Predictions of a model fitted to DFT for materials that may not exist:

Formula & Symmetry & Theory & rms band velocity at the Fermi level [×10⁵ m/s] \\
\hline
hexagonal ScCu$_{5}$Si$_{2}$ & No. 186 & ML-r2SCAN & 4.81 \\
monoclinic Ba$_{2}$AgPt$_{4}$Sb$_{3}$ & No. 6 & ML-r2SCAN & 5.74 \\
monoclinic RhAuSn$_{2}$ & No. 11 & ML-r2SCAN & 7.10 \\
orthorhombic Pd$_{2}$PtS & No. 63 & ML-r2SCAN & 4.47 \\
Ba2CaIr & Immm & ML-r²SCAN+rVV10 & 4.17 \\
orthorhombic PtGeTe & No. 29 & ML-r2SCAN & 3.38 \\
Y2Nb3In & R-3m & ML-r2SCAN & 3.04 \\
tetragonal La$_{4}$Y$_{3}$Co$_{2}$ & No. 99 & ML-r2SCAN & 2.35 \\